Surrogate-model predictions

compound; method; remark; result
R3m GeTe(11-20) on Fdd2 Au2O3(010); ML-predicted r2SCAN+rVV10; -; interface separation energy 1.8 J/m²
film of Ti(0001) [P6₃/mmc] on YB₂(10-11) [P6/mmm]; ML-predicted r2SCAN+rVV10; -; interface separation energy 3.6 J/m²
Al(001) coating on ZnTiO₃(0001); ML-predicted r2SCAN+rVV10; this method failed a lab check: a work of adhesion's change between two substrates; work of interfacial separation per unit area 1.1 J/m²
Pm-3n Nb3Ge(100) on I-4 Cu2ZnSnSe4(100); ML-predicted r2SCAN+rVV10; this method failed a lab check: work of separation; interface separation energy 2.9 J/m²